Values estimated by a neural network for real and hypothetical materials (not calculations)

compound & space group & theory & result \\
\hline
B$_{3}$LuN$_{8}$Sc$_{2}$W & P-1, no. 2 & ML-HSE06 & electronic polarisability 25 Å³ per formula unit \\
Ga$_{15}$MoPt$_{4}$SbY$_{2}$ & P-62m, no. 189 & ML-r2SCAN & states at the Fermi level 0.32 per eV per atom \\